formula & space group & theory & result \\
\hline
LaSb2Al5(1 0 3) surface & No. 71 & ML-RPBE & N adsorption energy (RPBE) -0.89 eV \\
Th6Ga15Co6Cu13(10-10) surface & No. 146 & ML-r2SCAN & meta-GGA (r2SCAN) adsorption energy for *H -0.78 eV \\